Task: estimate the ML-r2SCAN+rVV10 result for bilayer V2NiS6 (remark: this method failed a lab check).
Answer: ideal work of separation 0.356 J m-2